Calculated results with some random noise added

## ferroelectric orthorhombic HfO2, C_O-La_Hf complex
approximate HSE06 results
remark: the host may rearrange around C_O–La_Hf(+5); C_O–La_Hf(+5) may not be converged; the host may rearrange around C_O(+6); C_O(+6) may not be converged
pair binding energy at total charge +5: 1.44 eV

## theta-Al2O3, F_O-V_O complex
approximate HSE06 results
binding energy associated with F_O(+1) + v_O(+2) → F_O–v_O(+3): -1.34 eV

## wurtzite GaN, Sn_Ga substitutional defect as a nearest neighbour of substitutional In on the Ga site
approximate HSE06 results
binding energy for E_F pinned at the valence band's top: -0.58 eV